Surrogate-model predictions

| formula | space group | system | method | result |
|---|---|---|---|---|
| monoclinic HfO2 | - | titanium replacing a hafnium atom beside manganese in place of one hafnium atom | estimated HSE06 | binding energy of the 0 complex 0.12 eV |
| 4H-SiC | P63mc | Be on Si's site next to vanadium (V, which isn't a vacancy) on Si's site | ML-DFT-HSE06 | binding energy ((Be_{Si}-vanadium_{Si})^{-1} from Be_{Si}^{-1} + vanadium_{Si}^{0}, positive = bound) 1.14 eV |